Neural-network predictions for possibly hypothetical materials:

Task: estimate the ML-r2SCAN result for monoclinic B12 Re1 Ta3 in Cm.
Answer: shear modulus G 223 GPa